Sn$_{3}$AuP in P2$_{1}$/m, No. 11 by ML-r2SCAN (remark: without LO-TO splitting) => highest phonon wavenumber at q = 0 (without LO–TO splitting) 269 cm-1
ZrOSe in P-1 by ML-r2SCAN (remark: without LO-TO splitting) => highest phonon wavenumber at q = 0 (without LO–TO splitting) 599 cm-1
SrI$_{6}$O$_{11}$ in Cc, No. 9 by ML-r2SCAN+U (remark: without LO-TO splitting) => highest phonon wavenumber at q = 0 (without LO–TO splitting) 759 cm-1
Ag3VTe2S2 in Cmm2 by ML-r2SCAN+rVV10 (remark: without LO-TO splitting) => highest phonon wavenumber at q = 0 (without LO–TO splitting) 402 cm-1
In$_{2}$Sr$_{3}$P$_{4}$ in C2/c, No. 15 by ML-r2SCAN+rVV10 (remark: without LO-TO splitting) => highest phonon wavenumber at q = 0 (without LO–TO splitting) 318 cm-1
Ru$_{2}$O$_{3}$Bi$_{3}$ in R$\bar{3}$, No. 148 by ML-r2SCAN (remark: without LO-TO splitting) => highest phonon wavenumber at q = 0 (without LO–TO splitting) 523 cm-1
MoCu$_{2}$O$_{5}$ in C2/m, No. 12 by ML-HSE06 (remark: without LO-TO splitting) => highest phonon wavenumber at q = 0 (without LO–TO splitting) 972 cm-1
ZrSc$_{2}$Ag$_{2}$Se$_{6}$ in Cmc2$_{1}$, No. 36 by ML-r2SCAN (remark: without LO-TO splitting) => highest phonon wavenumber at q = 0 (without LO–TO splitting) 265 cm-1
Cu$_{2}$Co$_{3}$Mg$_{15}$O$_{20}$ in Cmm2, No. 35 by ML-r2SCAN+U (remark: without LO-TO splitting) => highest phonon wavenumber at q = 0 (without LO–TO splitting) 627 cm-1
La$_{4}$CaO$_{7}$ in C2/c, No. 15 by ML-r2SCAN (remark: without LO-TO splitting) => highest phonon wavenumber at q = 0 (without LO–TO splitting) 560 cm-1
TlSbSe$_{2}$ in P2$_{1}$/m, No. 11 by ML-r2SCAN (remark: without LO-TO splitting) => highest phonon wavenumber at q = 0 (without LO–TO splitting) 196 cm-1
Ni$_{2}$ZnSbO$_{6}$ in P$\bar{1}$, No. 2 by ML-r2SCAN (remark: without LO-TO splitting) => highest phonon wavenumber at q = 0 (without LO–TO splitting) 687 cm-1
Gd2Mo2O7 in I41/a by ML-r2SCAN+U (remark: without LO-TO splitting) => highest phonon wavenumber at q = 0 (without LO–TO splitting) 722 cm-1
Co$_{7}$AtPt$_{3}$Au in P$\bar{1}$, No. 2 by ML-r2SCAN (remark: without LO-TO splitting) => highest phonon wavenumber at q = 0 (without LO–TO splitting) 273 cm-1
In$_{2}$Cd$_{3}$S$_{6}$ in R3, No. 146 by ML-r2SCAN (remark: without LO-TO splitting) => highest phonon wavenumber at q = 0 (without LO–TO splitting) 332 cm-1
Cr2Ag11F17 in Amm2 by ML-r2SCAN0 (remark: without LO-TO splitting) => highest phonon wavenumber at q = 0 (without LO–TO splitting) 555 cm-1
ordered BaBe$_{3}$Te$_{2.4}$Se$_{1.6}$ in Cmce, No. 64 by ML-r2SCAN (remark: without LO-TO splitting) => highest phonon wavenumber at q = 0 (without LO–TO splitting) 605 cm-1
ThAgRbSe$_{3}$ in Cmcm, No. 63 by ML-r2SCAN+rVV10 (remark: without LO-TO splitting) => highest phonon wavenumber at q = 0 (without LO–TO splitting) 195 cm-1
Sn$_{2}$BaF$_{11}$ in Cmmm, No. 65 by ML-r2SCAN (remark: without LO-TO splitting) => highest phonon wavenumber at q = 0 (without LO–TO splitting) 644 cm-1
AgCuFeAlF9 in P-1, No. 2 by ML-r2SCAN (remark: without LO-TO splitting) => highest phonon wavenumber at q = 0 (without LO–TO splitting) 647 cm-1
Ti$_{4}$BSi$_{7}$ in P$\bar{1}$, No. 2 by ML-r2SCAN (remark: without LO-TO splitting) => highest phonon wavenumber at q = 0 (without LO–TO splitting) 565 cm-1
AuAg$_{2}$FrS$_{2}$ in C2/m, No. 12 by ML-r2SCAN+rVV10 (remark: without LO-TO splitting) => highest phonon wavenumber at q = 0 (without LO–TO splitting) 357 cm-1
Gd13Sc3O24 in R-3 by ML-r2SCAN (remark: without LO-TO splitting) => highest phonon wavenumber at q = 0 (without LO–TO splitting) 620 cm-1
Ra$_{3}$BO$_{3}$Sb in P6$_{3}$/mmc, No. 194 by ML-r2SCAN (remark: without LO-TO splitting) => highest phonon wavenumber at q = 0 (without LO–TO splitting) 1182 cm-1
BiLaO$_{2}$Se in Pbam, No. 55 by ML-r2SCAN (remark: without LO-TO splitting) => highest phonon wavenumber at q = 0 (without LO–TO splitting) 503 cm-1
BaNb$_{2}$O$_{6}$ (barium metaniobate) in P4mm, No. 99 by ML-r2SCAN (remark: without LO-TO splitting) => highest phonon wavenumber at q = 0 (without LO–TO splitting) 876 cm-1
MgAlSbTe in Pc by ML-r2SCAN+rVV10 (remark: without LO-TO splitting) => highest phonon wavenumber at q = 0 (without LO–TO splitting) 332 cm-1
MoMgBaO$_{5}$ in P$\bar{1}$, No. 2 by ML-r2SCAN (remark: without LO-TO splitting) => highest phonon wavenumber at q = 0 (without LO–TO splitting) 891 cm-1
RbCdInP2 in C2/m by ML-r2SCAN (remark: without LO-TO splitting) => highest phonon wavenumber at q = 0 (without LO–TO splitting) 311 cm-1
ordered Ba$_{0.75}$Sr$_{0.25}$Si$_{2}$O$_{2}$C$_{2}$ in P$\bar{1}$, No. 2 by ML-r2SCAN (remark: without LO-TO splitting) => highest phonon wavenumber at q = 0 (without LO–TO splitting) 1372 cm-1
ZnCuAgGeS$_{4}$ in I$\bar{4}$, No. 82 by ML-r2SCAN (remark: without LO-TO splitting) => highest phonon wavenumber at q = 0 (without LO–TO splitting) 371 cm-1
In$_{3}$Y$_{2}$YbSiN$_{7}$ in I4$_{1}$/amd, No. 141 by ML-r2SCAN (remark: without LO-TO splitting) => highest phonon wavenumber at q = 0 (without LO–TO splitting) 838 cm-1